# A fitted model's guesses for real and hypothetical materials (not calculations)

crystal  method  remark  electron injection barrier [eV]
CoSn(10-10)/Sb2Te3(0001) interface  ML-r2SCAN+rVV10 with HSE06 band edges  this method failed a lab check  0.0